Task: estimate the ML-r2SCAN+rVV10 result for single-layer ZrS<sub>3</sub> on a TiS<sub>2</sub> electrode.
Answer: unrelaxed work of separation W<sub>sep</sub> 0.27 J/m²

Task: estimate the ML-r²SCAN result for Ca6Hf3ZnAgAu3 (P4mm).
Answer: estimated band gap 0.00 eV